None of the values below was calculated or measured; each is a machine-learned estimate of what the named method would yield. Some random noise has been added.

Based on ML-r2SCAN, the segregation energy (negative when the best interface site is more stable than a site inside the semiconductor) for the YPb2/Si(001) heterointerface hosting one N atom in an interstitial position (remark: an idealized interface) is estimated at about -2.74 eV.
For the ZrGe/SiGe(001) interface with one W atom in an interstitial position (remark: an idealized interface), the ML-r2SCAN segregation energy (dopant energy at the best interface site minus that inside the semiconductor) is -3.27 eV.
Estimated interface segregation energy (lowest-energy interface site minus semiconductor bulk site) for an extra Mn atom between lattice sites sitting between the Ta film and the Ge(110) surface (remark: an idealized interface) (ML-r2SCAN): -4.6 eV.
The best-site segregation energy (interface minus semiconductor interior) that ML-r2SCAN assigns to Ag at an interstitial site placed at the Os-on-Ge(111) interface (remark: an idealized interface) is -1.7 eV.
Going by ML-r2SCAN, the segregation energy (minimum dopant energy over interface sites minus its energy within the semiconductor) for substitutional Sb located at the Si(110)/RhO2 (relaxed from COD 1538934) boundary (remark: an idealized interface) should be -2.1 eV.
Estimated interfacial dopant segregation energy for an interstitial vanadium atom located at the Si(110)/Pb (fcc) boundary (remark: an idealized interface) (ML-r2SCAN): about -0.9 eV.
In this work, the interfacial segregation energy for Tl on Ge(110) with a substitutional B atom at the interface (remark: an idealized interface) at the ML-r2SCAN level is about -0.2 eV.
For the Au_i defect at the interface between Sc3Si5 and SiGe(110) (remark: an idealized interface), the solute segregation energy (energy with the dopant at its preferred interface site less that with it in the semiconductor) expected from ML-r2SCAN is about -2.9 eV.
In this work, the segregation energy (negative when the best interface site is more stable than a site inside the semiconductor) for Mg on the Ge sublattice at the interface between TiSi and Ge(110) (remark: an idealized interface) at the ML-r2SCAN level is about -1.0 eV.
For the segregation energy (final minus initial energy as the dopant leaves the semiconductor interior for the best interface site) of an interstitial O atom at the WGe2 (MoSi2 type)/Si(001) interface (remark: an idealized interface), ML-r2SCAN yields -0.5 eV.
